Estimated by a model fitted to DFT

Crystal & Symmetry & System & Theory & Remark & Result \\
\hline
theta-alumina & C2/m & K_{Al}-Cu_{Al} pair & estimated hybrid DFT (HSE06) & - & binding energy E_b for Fermi energy at mid-gap (energy released on pairing) -0.31 eV \\
monoclinic HfO2 & P21/c & O on Hf's site next to interstitial H & ML-predicted hybrid DFT (HSE06) & shallow levels aren't counted & (2+/1+) thermodynamic transition level above the valence band edge 1 eV \\
MgO (magnesium oxide) & - & migration of the Ge_{Mg}–V_{Mg} pair, neutral charge state & ML-DFT (r2SCAN) & - & migration barrier 2.46 eV \\
rutile tin dioxide & P4_2/mnm & Fe_{i}-N_{O} pair & estimated hybrid DFT (HSE06) & shallow levels aren't counted & (2+/1+) thermodynamic transition level above the valence band edge 1.52 eV \\